These calculated values have been blurred a little, so none is exact.

Turning to F on O's site next to interstitial H in α-Al2O3 (R-3c), the approximate HSE06 Eb (F_O⁻ + H_i⁻ ⇌ (F_O–H_i)²⁻, energy released on pairing) amounts to about 0.95 eV.
The approximate r2SCAN metastable (−/2−) CTL above the VBM for C on O's site next to Lu on Hf's site in monoclinic HfO2 (P21/c) is 2.82 eV.
Approximate HSE06 | Be on B's site next to a vacancy of As in cubic BAs (F-43m) (remark: Be_B–v_As(-1) can rearrange into a lower defect; Be_B–v_As can rearrange into a lower defect; v_As(-1) can rearrange into a lower defect) | Eb (Fermi energy at the conduction band edge, energy released on pairing) | about 0.4 eV
When PbI2/SbI3 bilayer (remark: this method failed a lab check: barrier for holes) is treated with approximate r2SCAN+rVV10 with HSE06 band edges, the valence band step from PbI2 to SbI3 is about 0.66 eV.
Evaluating the ΔSBH for electrons for the B-on-Si defect in atomic layer 2 (site 2, next to 4 Si atoms) of the Si/amorphous Hf0.50Si0.50 junction, sample 1 with approximate r2SCAN (VASP, relaxed, spin orbit: False) gives 0.41 eV.
Note that the approximate r2SCAN GB segregation energy at the energetically preferred site for Cu dissolved in Co (hcp) at 600 K is 0.02 eV.
As for As on Si's site next to O on C's site in 4H-SiC (P63mc), the Eb (As_Si⁺ + O_C⁺ ⇌ (As_Si–O_C)²⁺, energy released on pairing) with approximate HSE06 comes out at about 0.75 eV.
The approximate r2SCAN data give the Eb (Ca_La⁻ + N_O²⁺ ⇌ (Ca_La–N_O)⁺, energy released on pairing) for the Ca_La-N_O complex in rhombohedral lanthanum aluminum oxide (No. 167) (remark: the host may rearrange around Ca_La–N_O(+1); the host may rearrange around N_O(+2)) as 1.08 eV.
Property: 3D migration barrier; system: In migration by the interstitial mechanism in TiO2 (P42/mnm, rutile, charge +3) (remark: In r2SCAN a form with the displaced host atom further from the guest, or the host further rearranged, lies up to 0.5 eV below the lowest compact form); approximate HSE06 value: about 1.51 eV.
Turning to the Mg_Ga-V_Ga complex in gallium(III) nitride (remark: Mg_Ga–v_Ga(+2) can rearrange into a lower defect; the host may rearrange around Mg_Ga–v_Ga(+2); the host may rearrange around Mg_Ga–v_Ga(+1); Mg_Ga–v_Ga can rearrange into a lower defect), the approximate HSE06 (2+/+) CTL above the VBM amounts to about -0.17 eV.
For a system consisting of interstitial Sb (Sb_i) diffusion in gallia (No. 12, β-phase, +5 charge state) (remark: r2SCAN's barrier changed by +0.42 eV from the smaller supercell to the larger, so it may not be converged in the cell's size; In r2SCAN a form with the displaced host atom further from the guest, or the host further rearranged, lies up to 0.7 eV below the lowest compact form; The r2SCAN search in 90 sites also met a path whose top is at only about 1.3 eV), the approximate HSE06 E_mig along [0 0 1] is 2.2 eV.
Turning to P migration by the vacancy mechanism in AlAs (F-43m, zinc-blende, on As's site, paired with a vacancy of As, charge +1) (remark: The lowest form's or the saddle's largest moves, in the smaller cell and then in HSE06, add up to over 0.8 Å, so HSE06's value is less sure), the approximate HSE06 maximum E_saddle among steps that move the dopant amounts to about 2.79 eV.
Entry for the Si_Hf-Ta_Hf complex in HZO (No. 7, ordered alloy) (remark: some electrons of Si_Hf–Ta_Hf(-2) may be the host's own; some electrons of Si_Hf–Ta_Hf(-4) may be the host's own; Si_Hf–Ta_Hf(-4) may not be converged): approximate PBE0 (2−/4−) CTL above the VBM = about 5.49 eV.
For a TiSe2 contact to ML MoS2, the Wad (unrelaxed) at the approximate r2SCAN+rVV10 level of theory is 0.15 J/m^2.
Result for a Hf (10-10) contact to ML WSe2, approximate r2SCAN+rVV10 level, Wad (unrelaxed): 1.28 J/m^2.
Modelling interstitial Na (Na_i) diffusion in lanthanum aluminum oxide (No. 167, rhombohedral, +1 charge state) with approximate r2SCAN, one finds that the 3D migration barrier is 1.5 eV.
The entry for the Cl_O-Hf_Zr complex in monoclinic zirconium oxide (No. 14) records the approximate HSE06 metastable (2+/+) CTL above the VBM as about 0.04 eV.
The valence band step from ZnSnAs2 to Sb2Se3 that approximate r2SCAN+rVV10 with HSE06 band edges assigns to a Sb2Se3 (100)/ZnSnAs2 (110) heterostructure is -0.64 eV.
